Values estimated by a neural network for possibly hypothetical materials (not simulated directly):

ML-r2SCAN+rVV10 run on Ti₂O₃ (0001) (R3̄c) with a Cu₂CdGeSe₄ (103) (I4̄2m) overlayer (remark: this method failed a lab check) finished: work of separation = 1.6 J/m²
ML-r2SCAN+rVV10 run on orthorhombic K₂LiInAs₂ [Ibam] (remark: without LO-TO splitting) finished: highest zone-center phonon frequency = 300 cm-1
ML-r2SCAN run on trigonal FeCu₂Te₆Pd₇ (011̄2) surface [P3m1] finished: work function = 4.8 eV
ML-r2SCAN run on monoclinic Zr₄Zn₂O [C2/m] finished: bulk modulus = 129 GPa